Task: estimate the ML-r2SCAN result for hexagonal Hf3NbIr2Al3 (P-62m).
Answer: intensity reflection coefficient at 450 nm 51.3 %

Task: estimate the ML-r2SCAN result for tetragonal Ba7La3Zn2In2Pd3Rh3 (P4mm).
Answer: intensity reflection coefficient at 450 nm 43.3 %

Q: What does ML-r2SCAN give for orthorhombic MgGaAg2GeIr3Ru (Imm2)?
A: The intensity reflection coefficient at 450 nm is 49.8 %.

Q: What does ML-r2SCAN give for trigonal W4Fe2Ga3 (P-3m1)?
A: The intensity reflection coefficient at 450 nm is 51.2 %.

Q: What does ML-r2SCAN give for tetragonal Mg5Ag3 (I4/mcm)?
A: The intensity reflection coefficient at 450 nm is 83.2 %.

Task: estimate the ML-r2SCAN result for hexagonal Sb3Au (P6_3cm).
Answer: intensity reflection coefficient at 450 nm 78.0 %

Q: What does ML-r2SCAN give for orthorhombic Ca2AuZn5 (Cmcm)?
A: The intensity reflection coefficient at 450 nm is 69.9 %.

Task: estimate the ML-r2SCAN result for rhombohedral Au5ZnLa (R3m).
Answer: intensity reflection coefficient at 450 nm 49.9 %